Estimated by a model fitted to DFT

C (carbon) (Fd-3m), N-Ag pair (NC–AgC) by ML-predicted HSE => binding energy (positive if they attract) (Ag_C(0) + N_C(+1) → Ag_C–N_C(+1)) 2.92 eV
cubic indium sesquioxide, P-Na pair (PIn–NaIn) by ML-predicted HSE => binding energy (positive if they attract) (Na_In(0) + P_In(+2) → Na_In–P_In(+2)) 1.24 eV
2H-molybdenum(IV) sulfide, O-N pair (O_i–N_S) by estimated HSE (remark: shallow levels aren't counted) => transition level above valence band (0/-1) 0.35 eV
InP (indium(III) phosphide), O-vacancy pair (O_i–V_P) by ML-HSE (remark: shallow levels aren't counted) => transition level above valence band (+3/+1) 0.06 eV
β-trisilicon tetranitride, S-Al pair (SN–AlSi) by ML-HSE => binding energy (positive if they attract) (Al_Si(-1) + S_N(-1) → Al_Si–S_N(-2)) -0.37 eV
ZrO2 (P42/nmc), Ti migration by the interstitial mechanism, tetragonal, charge +2 by ML-r²SCAN => migration barrier 2.12 eV
α-Al2O3 (R-3c), Cu on Al's site next to Na on Al's site by ML-estimated HSE => binding energy (positive if they attract) (Cu_Al(0) + Na_Al(+1) → Cu_Al–Na_Al(+1)) 1.01 eV
zinc-blende GaAs (F-43m), Al on Ga's site next to O on As's site by estimated HSE (remark: shallow levels aren't counted) => transition level above valence band (+1/-1) 0.89 eV